Surrogate-model predictions

[surrogate HSE06 hybrid DFT] MgO, sodium-tin pair (NaMg–SnMg): binding energy (energy released on pairing) for (Na_Mg–Sn_Mg)⁺ formed from Na_Mg⁻ + Sn_Mg²⁺ = 0.89 eV
[surrogate HSE06 hybrid DFT] 3C-SiC, beryllium-oxygen pair (Be_i–O_i): binding energy (energy released on pairing) for (Be_i–O_i)²⁺ formed from Be_i²⁺ + O_i⁰ = 1.14 eV
[ML-HSE06 hybrid DFT] monoclinic HfO2 in P21/c, Al on Hf's site next to interstitial O: binding energy (energy released on pairing) for (Al_Hf–O_i)²⁺ formed from Al_Hf⁰ + O_i²⁺ = 1.24 eV
[ML-predicted HSE06 hybrid DFT] ZnO, hafnium-silicon pair (HfZn–SiZn): binding energy (energy released on pairing) for neutral defects = -1.28 eV